Estimates from a network trained on simulations for possibly hypothetical materials:

Calculations on amorphous Al36Hf34Ni30 oxide with ML-r2SCAN with HSE06's shift (remark: a learned potential made the glass; this method failed a lab check) yield a predicted Tauc gap of 4.84 eV.
Calculations on iron substituting for indium (Fe_In) in famatinite InGa₃As₄ with ML-r2SCAN+rVV10 with HSE06 band edges (remark: further charges may be stable) yield an acceptor ionization energy (−/0) of 0.54 eV.
With ML-r²SCAN, we obtain for TiPt₈/InP(110) an interface energy per unit area of 0.02 J/m2.
With ML-r²SCAN, we obtain for Sc₃TaN₄ [Ima2, orthorhombic] a free-carrier plasma frequency of 4.45 eV.